Machine-learning estimates for materials that may not exist (not simulated directly):

formula  space group  case  theory  remark  result
amorphous Si18Se42Te40  -  -  ML-r2SCAN with HSE06's shift  a learned potential made the glass; this method failed a lab check  predicted optical band gap (Tauc) 1.00 eV
ZnBe₂Se₃  P4₂/mmc  -  ML-HSE06  -  heat of formation -0.85 eV/atom
monoclinic TaAs₂(201̄) on top of rhombohedral BaTiF₆(112̄0)  -  -  ML-r2SCAN+rVV10 with HSE06 band edges  this method failed a lab check  n-type Schottky barrier height 0.83 eV
CsTiP₂O₇  P2₁/c  -  ML-r2SCAN+U, with HSE06's ε∞  -  static relative permittivity 7.8
Sn₂WO₅ (101) surface  C2/m  from the bulk band edges  ML-r2SCAN  -  ionization potential (IP) 5.70 eV
P21/c MoO2(010) on Pmn21 Cu2CdSiS4(010)  -  -  ML-r2SCAN+rVV10 with HSE06 band edges  this method failed a lab check  n-type Schottky barrier height 1.62 eV
ordered Si₀.₅Sn₀.₅Sb₂Te₃.₅Se₃.₅  P2₁  -  ML-r2SCANh  -  static relative permittivity 22.1
K₂N₂SO₅  Pnma  -  ML-r2SCAN  -  CBM effective mass 9.0 m_e
ScPt3 on CdTe(001)  -  -  ML-r2SCAN  -  interfacial energy σ 0.80 J/m2
RaSr₃La₂F₁₄  P2₁  -  ML-r2SCAN  -  CBM effective mass 39 m_e
TiN(001)/rock salt-type LiCl(001) interface  -  -  ML-r2SCAN+rVV10  this method failed a lab check  work of separation 0.32 J/m2
Ir₂GePb (101) surface  Pmn2₁  -  ML-RPBE  -  RPBE adsorption energy of H -0.54 eV
cubic V₃Sb(111) on top of cubic ScPdSb(110)  -  -  ML-r2SCAN+rVV10 with HSE06 band edges  this method failed a lab check  n-type Schottky barrier height 0.50 eV
GdCrSi  R3m  -  ML-r2SCAN  -  predicted band gap Eg 0.00 eV
CuBe₂CrO₄  P3̄m1  -  ML-r2SCAN+U  -  K0 197 GPa
amorphous Hf-Ta-La-Sr-O (cation ratio Hf:Ta:La:Sr = 37:30:24:9)  -  -  ML-r2SCAN+rVV10  a learned potential made the glass  mass density (ρ) 7.77 g/cm³
CdS₀.₅₆₂₅Se₀.₄₃₇₅/In₀.₆₂₅Al₀.₃₇₅As₀.₈₁₂₅Sb₀.₁₈₇₅ interface on a (001) InP substrate  -  -  ML-HSE06 with spin–orbit coupling  this method failed a lab check  CBO (second layer relative to the first layer) 0.40 eV
ordered SrHf₀.₁₂₅Zr₀.₈₇₅O₃  P1̄  Srᵢ migration, ion charge: 2, path: the easiest  ML-r2SCAN+rVV10 on a learned potential's paths  -  migration barrier 1.33 eV
TlCd₂O₂(BO₃)  C2/m  -  ML-r2SCAN  -  heat of formation -1.52 eV/atom
Fe₂Cu₂Ge  P3̄m1  -  ML-r2SCAN  -  K0 147 GPa
Cd(0001)/thortveitite-type Y₂Si₂O₇(111) interface  -  -  ML-r2SCAN+rVV10 with HSE06 band edges  -  n-type Schottky barrier height 2.40 eV
Sc2AlGeSi3  Cmcm  -  ML-r2SCAN  -  heat of formation -0.50 eV/atom
MoC₃OS₂Cl₇  Pc  -  ML-r2SCAN+U  -  predicted band gap Eg 1.87 eV
KCuFe₂O₄  P6̄m2  -  ML-r2SCAN+U  -  CBM effective mass 4.0 m_e